# Predictions of a model fitted to DFT for real and hypothetical materials (not calculations)

When Ca2BaIrO6 in P21/c is calculated with ML-r2SCAN, the incompressibility is 105 GPa.
When a CdZr electrode on a-HfO<sub>2</sub> is calculated with ML-r2SCAN (remark: a learned potential made the glass; this method failed a lab check), the effective work function (EWF) is 3.54 eV.
We ran ML-r²SCAN+rVV10 with HSE06 band edges on MnIr(112) (P4/mmm)/CaO(100) (Fm-3m), lattice match 2 (remark: this method failed a lab check) and found that its E<sub>c</sub> − E<sub>F</sub> at the interface is 2.14 eV.
When tetragonal Mg<sub>2</sub>Na<sub>3</sub>H<sub>7</sub> in I4/mmm is calculated with ML-r2SCAN, the predicted band gap E<sub>g</sub> is 4.03 eV.
We ran ML-r²SCAN+rVV10 with HSE06 band edges on monolayer SnO on Sb(0001) (remark: this method failed a lab check) and found that its E<sub>c</sub> − E<sub>F</sub> at the interface is 1.86 eV.
We ran ML-HSE06 on F vacancy in ZrSnF6 in R-3 (remark: further charges may be stable) and found that its (-/0) charge transition level above the VBM is 4.10 eV.
When B in Al at 550 K is calculated with ML-r2SCAN, the GB segregation free energy is -0.82 eV.
We ran ML-r²SCAN+rVV10 on trigonal AgYTe<sub>2</sub> in P3m1 (remark: without LO-TO splitting) and found that its highest phonon wavenumber at q = 0 (without LO–TO splitting) is 173 cm-1.